Surrogate-model predictions

Al2O3, +1 state of N_i, corundum; ML-predicted r2SCAN; activation energy for migration: 2.49 eV